Machine-learning estimates, not calculations

| Crystal | Space group | Case | Functional | Remark | Result |
|---|---|---|---|---|---|
| 2H-WS2 | P63/mmc | Zn-on-W substitution and Cl on the S sublattice side by side | ML-HSE06 | - | stabilization energy of the pair in Cl_S(+1) + Zn_W(-1) → Cl_S–Zn_W(0) 1.34 eV |
| silicon | - | N_Si substitution paired with an extra, interstitial manganese atom | surrogate HSE06 | - | energy gain upon N_Si(0) + Mn_i(+1) → N_Si–Mn_i(+1) 1.86 eV |
| β-SiC | - | nearest-neighbour pair of S substituting for C and Y on the Si sublattice | estimated HSE06 | - | binding energy (positive if they attract) (S_C(+2) + Y_Si(-1) → S_C–Y_Si(+1)) 1.34 eV |
| polar orthorhombic HfO2 | - | first-neighbour pair formed by a single Y atom replacing Hf and the W-on-Hf substitution | ML-HSE06 | shallow levels aren't counted | -1/-2 level relative to the VBM 4.97 eV |
| monoclinic ZrO2 | - | Se-on-O substitution with Mo on the Zr sublattice as its nearest neighbour | ML-estimated HSE06 | shallow levels aren't counted | transition level above valence band (-2/-3) 5.21 eV |
| wurtzite AlN | P63mc | Ga_N-Li_Al complex | ML-predicted HSE06 | shallow levels aren't counted | transition level below conduction band (-3/-4) 0.18 eV |
| α-quartz SiO2 | P3221 | Li atom occupying a Si site next to a S_O substitution | surrogate HSE06 | - | binding energy (positive if they attract) (Li_Si(-3) + S_O(0) → Li_Si–S_O(-3)) 0.96 eV |
| wurtzite GaN | - | nearest-neighbour configuration of an extra Cl atom between lattice sites and an extra Be atom between lattice sites | ML-HSE06 | - | binding energy for E_F pinned at mid-gap -0.17 eV |
| bixbyite Y2O3 | - | nearest-neighbor pair of P on the O site and Mn substituting for Y | ML-predicted HSE06 | shallow levels aren't counted | (-1/-2) level measured from the valence band maximum 3.53 eV |
| HfZrO4 | Pc | scandium in place of one zirconium atom beside a Ba_Hf substitution, an ordered alloy | ML-predicted HSE06 | - | binding energy with the Fermi level at the conduction band's bottom -0.18 eV |
| zinc-blende ZnS | - | Sb substituting for Zn as a nearest neighbour of one K atom in place of a host Zn atom | ML-estimated HSE06 | - | binding energy of the -1 complex 0.17 eV |
| rhombohedral LaAlO3 | R-3c | In on the La sublattice with one C atom in place of a host La atom as its nearest neighbour | estimated HSE06 | shallow levels aren't counted | location of ε(-4/-5) above the valence band edge 4.95 eV |
| 2H-MoS2 | - | silicon atom occupying a sulfur site next to a Sr_Mo substitution | estimated HSE06 | - | binding energy for Si_S(0) + Sr_Mo(0) + h⁺ → Si_S–Sr_Mo(+1) 1.67 eV |
| zircon, ZrSiO4 | - | Al(i)^+1 | ML-predicted r2SCAN | - | migration enthalpy 1.3 eV |
| Al2O3 | - | Te on O moving with a neighbouring V_O, q = 0, θ-phase | surrogate r2SCAN | - | diffusion barrier 4.22 eV |
| monoclinic Ga2O3 | - | interstitial Co and Cu at a site normally held by Ga side by side | ML-predicted HSE06 | shallow levels aren't counted | transition level above valence band (0/-1) 3.38 eV |
| wurtzite ZnO | P63mc | C on the Zn site paired with Se at an O site | surrogate HSE06 | - | binding energy evaluated at mid-gap 0.95 eV |
| rutile GeO2 | - | interstitially diffusing Pd, q = 0 | surrogate r2SCAN | - | diffusion barrier 0.43 eV |
| B1 MgO | - | Hf on Mg's site next to interstitial F | ML-HSE06 | - | binding energy (positive if they attract) (between neutral defects) 5.47 eV |
| BN | F-43m | 1NN complex of an interstitial F atom with a single Cu interstitial | ML-estimated HSE06 | - | defect-pair binding energy for Cu_i(+1) + F_i(-1) → Cu_i–F_i(0) 1.49 eV |
| zinc-blende GaAs | F-43m | complex of a La atom occupying a Ga site and Si substituting for Ga | ML-HSE06 | - | pair binding energy for a Fermi level at the conduction band's bottom 0.13 eV |
| tetragonal rutile SnO2 | - | N_O-H_i complex | ML-predicted HSE06 | - | binding energy (positive if they attract) (N_O(+5) + H_i(+1) → N_O–H_i(+6)) -1.22 eV |
| InGaZnO4 | P2/m | K on In's site next to interstitial N, an ordered alloy | ML-predicted HSE06 | shallow levels aren't counted | ε(+1/0) − E_V 1.05 eV |
| TiO2 | I41/amd | interstitial Fe carrying total charge +1, anatase | ML-estimated HSE06 | - | energy barrier for diffusion (excluding formation) 0.79 eV |